These calculated values have been blurred a little, so none is exact.

The entry for an amorphous Hf0.50Si0.50 contact on Si (sample 4) with B in place of the Si atom at site 1 in the film (adjacent to 3 Hf and 3 Si) records the approximate r²SCAN (Ansatz, unrelaxed, k points: 4, spin orbit: False) ΔSBH for electrons as -0.04 eV.
System: substitutional P on Ge or Si sites at the Si0.5Ge0.5/Ge(001) interface (areal density 0.78 × 10¹⁴ cm⁻²) (remark: the alloy is an ordered stand-in); functional: approximate r2SCAN; E_seg (relative to bulk Si0.5Ge0.5): about 0.06 eV.
Approximate HSE06 E_seg (relative to bulk GaAs) for beryllium substituted for aluminum or gallium at the interface between Al0.25Ga0.75As and the GaAs(001) substrate (areal density 1.56 × 10¹⁴ cm⁻²): about 0.03 eV.
The approximate r2SCAN barrier height for electrons going from GaN to Al0.25Ga0.75N for the Al0.25Ga0.75N/GaN(0001) heterojunction is 0.35 eV.
Question: For a pair made of Zn incorporated on the Ga sublattice and Ca incorporated on the Ga sublattice (Zn_Ga–Ca_Ga) in wurtzite gallium nitride (P63mc) (remark: the host may rearrange around Ca_Ga–Zn_Ga(+1)), what is the pairing energy (Ca_Ga (q = +1) + Zn_Ga (q = 0) → (Ca_Ga-Zn_Ga) (q = +1), positive if bound) in approximate HSE06? Answer: about 1.0 eV.
For an O interstitial (O_i) in ferroelectric orthorhombic hafnia, the approximate PBE0 transition level (0/2−) above Ev is 2.81 eV.
In the case of the trigonal Tm2O2S(0001)/tetragonal SnO2(100) heterojunction (remark: 4f levels left out), the barrier height for electrons going from the substrate to the film from approximate r²SCAN+rVV10 with HSE06 band edges is 2.83 eV.
The entry for the Sb-for-Si substitution at plane 5, site 3 (4-fold coordinated by Si) in wide sample 3 of the a-Ti0.50Si0.50-on-Si contact records the approximate r²SCAN (VASP, relaxed) ΔSBH for electrons as about -0.3 eV.
In this work, the migration energy barrier along the [0 1 0] direction for Ga migration by the interstitial mechanism in YF3 (Pnma, orthorhombic, charge +1) at the approximate HSE06 level is 0.24 eV.
As for a (10-14) grain boundary in Ru with C in hole 1, the grain boundary segregation energy per defect with approximate LDA (Quantum ESPRESSO, on a learned potential's structure) comes out at about -1.54 eV.
Modelling the monoclinic SrSiO3(10-1)/cubic Tl2PtCl6(100) heterojunction with approximate r²SCAN+rVV10 with HSE06 band edges, one finds that the barrier height for electrons going from the substrate to the film is about 3.26 eV.
The entry for InAs/Al0.125Ga0.875As0.25Sb0.75 on InAs(001) records the approximate HSE06 + spin-orbit coupling barrier height for holes going from the first layer to the second layer as about -0.52 eV.
